These calculated values have been blurred a little, so none is exact

* monoclinic ZrO2, Mg–Hf complex (Mg(Zr)–Hf(Zr)): approximate DFT-HSE06 association energy (positive = bound) for Hf(Zr)⁰ + Mg(Zr)⁰ ⇌ (Hf(Zr)-Mg(Zr))⁰ 0.51 eV